Predictions of a model fitted to DFT for real and hypothetical materials:

Pt3Ga on O-terminated diamond(111)
functional: ML-r2SCAN with HSE06 band edges
remark: this method failed a lab check
electron injection barrier: 3.84 eV

HfAl3 on Si(001), with segregated Ba
functional: ML-r2SCAN with HSE06 band edges
remark: this method failed a lab check
electron injection barrier: 0.20 eV

Rh2P on 6H-SiC(0001)
functional: ML-r2SCAN with HSE06 band edges
remark: this method failed a lab check
electron injection barrier: 1.11 eV

YPt2 on 4H-SiC(000-1)
functional: ML-r2SCAN with HSE06 band edges
remark: this method failed a lab check
electron injection barrier: 1.08 eV

NiP on AlSb(110)
functional: ML-r2SCAN with HSE06 band edges
remark: this method failed a lab check
electron injection barrier: 0.91 eV

TiCr2 on H-terminated diamond(110)
functional: ML-r2SCAN with HSE06 band edges
remark: this method failed a lab check
electron injection barrier: 4.61 eV

RuB2 on ZnO(0001)
functional: ML-r2SCAN with HSE06 band edges
remark: this method failed a lab check
electron injection barrier: -0.71 eV

RuB2 on BP(001)
functional: ML-r2SCAN with HSE06 band edges
remark: this method failed a lab check
electron injection barrier: 1.25 eV